Approximate values from a learned model for possibly hypothetical materials:

compound & symmetry & system & method & specific surface energy [J/m²] \\
\hline
SrZn$_2$Si$_2$ & No. 123 & (1 1 1) surface & ML-DFT (r2SCAN) & 0.83 \\
Tc$_4$Au$_{11}$ & No. 2 & (0 1 0) surface & ML-DFT (r2SCAN) & 1.02 \\
YMgInAl & No. 47 & (0 0 1) surface & ML-DFT (r2SCAN) & 1.11 \\
Ti12TaSn3 & Pmmm & (001) surface & ML-DFT (r2SCAN) & 1.77 \\
Y2MgReO6 & P21/c & (100) surface & ML-DFT (r2SCAN) & 1.68 \\
CaSc$_5$Pd$_6$ & No. 65 & (1 1 1) surface & ML-DFT (r2SCAN) & 1.26 \\
Ca$_2$IrPdSn$_4$ & No. 38 & (1 1 1) surface & ML-DFT (r2SCAN) & 0.83 \\
cobalt titanium trioxide (CoTiO$_3$) & No. 62 & (1 0 0) surface & ML-r2SCAN+U & 1.25 \\